Estimates for ideal, clean interfaces

estimated r2SCAN+rVV10 gives Li2Te(111) (Fm-3m) with a PbF2(111) (Fm-3m) overlayer a work of separation of 0.55 J/m².

estimated r2SCAN+rVV10 predicts that Si(100) (Fd-3m) with a NiSi2(110) (Fm-3m) overlayer (remark: this method failed a lab check: work of separation) has a work of separation of 1.72 J/m².

estimated r2SCAN+rVV10 gives F-43m InSb(110) on R-3m SrCN2(01-12) a work of separation of 0.34 J/m².

estimated r2SCAN+rVV10 predicts that HfN(100) (Fm-3m) with a LaSb(100) (Fm-3m) overlayer has a work of separation of 1.42 J/m².